Surrogate-model predictions

Within surrogate r²SCAN+rVV10, I4/mcm Hf2Si(211) on Fm-3m ThP(100) is found to have a work of separation W_sep of 2.17 J m⁻². Within surrogate r²SCAN+rVV10, cubic HfRu(100) on cubic Mo(100) is found to have a work of separation W_sep of 6.84 J m⁻². hexagonal BN(0001) on cubic ZnS(111)A was studied in surrogate r²SCAN+rVV10, where its work of separation W_sep equals 0.3 J m⁻². tetragonal BaZrN2(001) on trigonal CaCd2P2(10-11) was studied in surrogate r²SCAN+rVV10, where its work of separation W_sep equals 0.95 J m⁻². Fm-3m GeTe(100) on Pnma AlO2H(100) was studied in surrogate r²SCAN+rVV10, where its work of separation W_sep equals 0.32 J m⁻². hexagonal Cd(0001) on hexagonal CoSn(10-10) was studied in surrogate r²SCAN+rVV10, where its work of separation W_sep equals 1.78 J m⁻². cubic Ba3SnO(100) on tetragonal ThOS(001) was studied in surrogate r²SCAN+rVV10 (remark: this method failed a lab check: work of separation), where its work of separation W_sep equals 1.23 J m⁻². Within surrogate r²SCAN+rVV10, cubic Fe3Si(110) on cubic Au(110) is found to have a work of separation W_sep of 3.1 J m⁻². Within surrogate r²SCAN+rVV10, hexagonal MgMoN2(0001) on rhombohedral B(10-11) is found to have a work of separation W_sep of 2.18 J m⁻². orthorhombic Ag3Sn(100) on cubic ThRh3(111) was studied in surrogate r²SCAN+rVV10, where its work of separation W_sep equals 2.88 J m⁻². Within surrogate r²SCAN+rVV10, cubic GaSb(110) on hexagonal K3Bi(0001) is found to have a work of separation W_sep of 0.35 J m⁻². Within surrogate r²SCAN+rVV10, trigonal CdAs2O6(10-10) on tetragonal SrO2(001) is found to have a work of separation W_sep of 0.92 J m⁻². Within surrogate r²SCAN+rVV10, hexagonal MnTe(10-10) on trigonal Mg3Sb2(0001) is found to have a work of separation W_sep of 0.54 J m⁻². Within surrogate r²SCAN+rVV10, hexagonal Os(0001) on cubic V3Sn(100) is found to have a work of separation W_sep of 4.77 J m⁻². Within surrogate r²SCAN+rVV10, trigonal BeF2(10-10) on hexagonal GaN(10-10) is found to have a work of separation W_sep of 1.58 J m⁻². Within surrogate r²SCAN+rVV10, orthorhombic GeSe(100) on cubic Si(100) is found to have a work of separation W_sep of 1.02 J m⁻².